Learned estimates of DFT results for real and hypothetical materials.

## rhombohedral Sr4Y2Mg3Ir2 (space group R-3m)
ML-DFT (r2SCAN) results
imaginary part of the dielectric function at 633 nm: 10

## SrIn5CuIr8Pt10 (space group Cm)
ML-DFT (r2SCAN) results
imaginary part of the dielectric function at 633 nm: 27

## cubic Rb3Mn4F12 (space group Im-3m)
ML-r²SCAN+U results
imaginary part of the dielectric function at 633 nm: 0

## triclinic Ti2SnGeSe8 (space group P-1)
ML-r²SCAN+rVV10 results
imaginary part of the dielectric function at 633 nm: 7

## MgNiGe (space group I4/mmm)
ML-DFT (r2SCAN) results
imaginary part of the dielectric function at 633 nm: 12

## tetragonal ScMnAl5 (space group P4/mmm)
ML-DFT (r2SCAN) results
imaginary part of the dielectric function at 633 nm: 24

## Sn5AgIn2Ga2 (space group P4/mbm)
ML-DFT (r2SCAN) results
imaginary part of the dielectric function at 633 nm: 25

## V6CrAl (space group R-3m)
ML-DFT (r2SCAN) results
imaginary part of the dielectric function at 633 nm: 27

## orthorhombic Ba2Rh2ZnMn (space group Ibam)
ML-DFT (r2SCAN) results
imaginary part of the dielectric function at 633 nm: 18

## orthorhombic SrY3Sc3Si8Ir (space group Pmmm)
ML-DFT (r2SCAN) results
imaginary part of the dielectric function at 633 nm: 18

## W7ReSi4 (space group P4mm)
ML-DFT (r2SCAN) results
imaginary part of the dielectric function at 633 nm: 26

## monoclinic WNi2Rh6 (space group C2/m)
ML-DFT (r2SCAN) results
imaginary part of the dielectric function at 633 nm: 39